Estimates only: a machine-learned model predicted what each named method would give, and no value below is a calculation or measurement. Some random noise has been added.

Going by ML-hybrid DFT (HSE06), the binding energy (positive if they attract) (between neutral defects) for the Si_O-Li_i associate in orthorhombic HfO2 (Pca21) should be 2.4 eV.
Based on ML-hybrid DFT (HSE06), the binding energy E_b (positive means attraction) for neutral defects for a La–Cl defect pair (LaW–ClSe) in 2H-Se2W is estimated at 1.67 eV.
The value we adopt for the ML-hybrid DFT (HSE06) complex binding energy (neutral defects, energy released on pairing) of Ag on Al's site next to Br on O's site in theta-Al2O3 (C2/m) is 5.2 eV.
For reference, the ML-hybrid DFT (HSE06) pair binding energy for neutral pair from neutral constituents (energy released on pairing) for Mg on Si's site next to interstitial N in ZrSiO4 (I41/amd) is about 3.2 eV.
The ML-hybrid DFT (HSE06) binding energy for neutral pair from neutral constituents (> 0 is attractive) for the H_i-Li_Si complex in β-silicon nitride (No. 176) is about 4.8 eV.
At the ML-hybrid DFT (HSE06) level, the binding energy (positive if they attract) (between neutral defects) for a complex of Na on the Si site and Bi on the C site (NaSi–BiC) in zinc blende carborundum is 4.0 eV.
For a pair made of an antimony-for-oxygen substitution and a rhenium-for-aluminum substitution in rhombohedral LaAlO3, ML-hybrid DFT (HSE06) gives the binding energy (neutral pair from neutral constituents, energy cost of separating the pair) as 0.7 eV.
Evaluating the Eb for neutral defects (positive means attraction) for Ni on Al's site next to Si on Al's site in theta-Al2O3 (C2/m) with ML-hybrid DFT (HSE06) gives about 2.0 eV.
Note that the ML-hybrid DFT (HSE06) complex binding energy (> 0 is attractive) for neutral pair from neutral constituents for the Zr–Ru complex (ZrZn–RuZn) in cubic ZnS is 1.7 eV.
The table lists the ML-hybrid DFT (HSE06) binding energy E_b for neutral defects (positive means attraction) for a complex of Y replacing Zr and a Zn interstitial (Y_Zr–Zn_i) in zirconium(IV) silicate (I41/amd, No. 141) as about 5.7 eV.
ML-hybrid DFT (HSE06) | Nb at an interstitial site paired with W at an interstitial site in BN (#216) | binding energy E<sub>b</sub> (neutral defects, positive = bound) | 4.1 eV
Here the E_bind (neutral defects, energy released on pairing) for Nb in an interstitial position next to Al in an interstitial position (Nb_{i}–Al_{i}) in alpha-quartz SiO2 is given by ML-hybrid DFT (HSE06) as 1.42 eV.
This section concerns a C–Bi defect pair (C(O)–Bi(O)) in θ-Al2O3 (#12), whose association energy (isolated defects minus complex) for neutral pair from neutral constituents in ML-hybrid DFT (HSE06) is 1.0 eV.
